the rhombohedral Ge24Sn6SrTe32V(11-20) surface (R3m) was studied in ML-r2SCAN+rVV10, where its specific surface energy equals 0.4 J/m2.
Within ML-DD-RSH-CAM, Ge on Ta's site in Zn2TaN3 (Cmc21) (remark: further charges may be stable) is found to have a charge-state transition level (+/0) referenced to the VBM of 0.6 eV.
Within ML-DFT-r2SCAN, the calcium–cadmium anti-site defect pair in trigonal calcium cadmium arsenide CaCd2As2 (P-3m1) (charge: 0) is found to have a formation energy of a close antisite pair of 1.6 eV.
the β-In2O3/β-(Al0.125Ga0.875)2O3 heterojunction, pseudomorphic on β-Ga2O3(−201) was studied in an ML model of a dielectric-dependent hybrid + spin-orbit coupling (remark: this method failed a lab check), where its CBO (β-Al0.25Ga1.75O3 relative to β-In2O3) equals 1.1 eV.
Within ML-r2SCAN with HSE06 band edges, a barium-on-selenium antisite (Ba_Se) in tetragonal barium molybdenum selenide Ba4Mo3Se7 (I422) (remark: further charges may be stable) is found to have an acceptor ionization energy (0/-) of 1.3 eV.
KNdZnTe3 (Cmcm) was studied in ML-r2SCAN, quasi-harmonic to first order, where its r2SCAN-calculated average linear thermal expansivity at T = 300 K equals 23 ×10⁻⁶ K⁻¹.
Within ML-r2SCAN+rVV10, orthorhombic Be3Li6Pd2Se16Si3 (Pcca) is found to have a B0 of 39 GPa.
A neutral O vacancy in Mn3Fe(PO4)4 (Pm) (O-rich) was studied in ML-r2SCAN+U, where its formation energy equals 2.7 eV.
Within ML-DFT-r2SCAN, Dy2Y2Ni5Ge5 (Pmmm) (remark: 4f levels left out) is found to have an estimated energy gap of 0.0 eV.
Within ML-r2SCAN+rVV10, tetragonal Ba6F20Ru2Te6Zn5 (P-4m2) (at 300 kelvin) is found to have a kL (no isotope scattering) of 1.6 W/(m·K).
Within ML-r2SCAN+rVV10, the single-layer Sb2Te3/As(01-12) interface is found to have an unrelaxed work of separation W_sep of 0.3 J/m2.
the ZnSeTe (Te content 31.25%)/InP heterojunction, pseudomorphic on InP(001) was studied in ML-HSE06 + spin-orbit coupling (remark: this method failed a lab check), where its VBO (ZnSe0.6875Te0.3125 relative to InP) equals 0.1 eV.
the tetragonal ordered CdSn0.5Ge0.5P2(310) surface (I-4) was studied in ML-r2SCAN+rVV10, where its specific surface energy equals 0.9 J/m2.
the SiGe (Ge content 3.125%)/InGaP (In content 62.5%) heterojunction, pseudomorphic on Si0.25Ge0.75(001) was studied in ML-HSE06 + spin-orbit coupling (remark: this method failed a lab check), where its VBO (Si0.96875Ge0.03125 relative to In0.625Ga0.375P) equals 0.2 eV.
Within ML-DFT-r2SCAN, the cubic francium tin hydride Fr2SnH6(111) surface (Fm-3m) is found to have a valence band maximum below the vacuum level of 4.3 eV.
the tetragonal platinum sulfide PtS(101) surface (P42/m) was studied in ML-r2SCAN+rVV10, where its valence band maximum below the vacuum level equals 5.6 eV.
the rhombohedral manganese cerium nitride MnCeN2(10-14) surface (R-3m) was studied in ML-RPBE, where its O adsorption energy (RPBE) equals 0.2 eV.
a TaB2 contact on 4H-SiC(000-1) was studied in ML-r2SCAN with HSE06 band edges (remark: this method failed a lab check), where its barrier height ΦBn equals 0.3 eV.
Within ML-r2SCAN+rVV10, triclinic bismuth strontium fluoride Bi2SrF12 (P-1) is found to have an effective mass (holes) of 21 m₀.
Fm-3m SrO(100) on Cmme Pb2OClF(010) was studied in ML-r2SCAN+rVV10 with HSE06 band edges, where its VBO (SrO relative to Pb2OClF) equals 1.9 eV.
trigonal barium tin nitride Ba9Sn3N2 (P-3m1) was studied in ML-DFT-HSE06, where its estimated energy gap equals 0.0 eV.
Within ML-DFT-r2SCAN, amorphous La69Se31 oxide (remark: a learned potential made the glass) is found to have a formation energy of -2.9 eV atom⁻¹.
a Hf5Sn3 contact on Ga2AsSb(001) was studied in ML-DFT-r2SCAN, where its energy per unit interface area equals 0.0 J/m2.
tetragonal Mn9GaPd3Au3 intermetallic (P4/mmm) was studied in ML-DFT-r2SCAN, where its plasma frequency equals 3.7 eV.
Within ML-r2SCAN+U, monoclinic CaO4Se (P21/c) is found to have an effective mass (holes) of 6 m₀.
Within an ML model of a dielectric-dependent hybrid + spin-orbit coupling, the La0.5Y0.5ScO3/KNbO3 heterojunction, pseudomorphic on LaScO3(001) (remark: this method failed a lab check) is found to have a CBO (KNbO3 relative to La0.5Y0.5ScO3) of -3.1 eV.
Within ML-r2SCAN+rVV10, a-Si7Te40Se53 (at.%) (remark: a learned potential made the glass) is found to have a Young modulus of 16 GPa.
Within ML-DFT-r2SCAN, the hexagonal actinium indium oxide AcInO3(10-11) surface (P63/mmc) (from the bulk band edges) is found to have a valence band maximum below the vacuum level of 4.8 eV.
the a-Y0.7La0.3O1.5/InGaAs2 heterojunction was studied in ML-r2SCAN with hybrid band edges (remark: a learned potential made the glass; this method failed a lab check), where its CBO (Y0.7La0.3O1.5 relative to InGaAs2) equals 2.6 eV.
a Gd3Si5 contact on AlGaN2(10-10) was studied in ML-DFT-r2SCAN, where its energy per unit interface area equals 0.6 J/m2.
tetragonal SrPdInAu2 intermetallic (P4/nmm) was studied in ML-DFT-r2SCAN, where its plasma frequency equals 4.8 eV.
Ba3Si2As4 (C2/c) was studied in ML-r2SCAN+rVV10 (remark: without LO-TO splitting), where its highest phonon wavenumber at q = 0 (without LO–TO splitting) equals 455 cm-1.